Estimates, from a fitted model

Gd2S2IBr (RT): ML-estimated band gap = 2.82 electron volts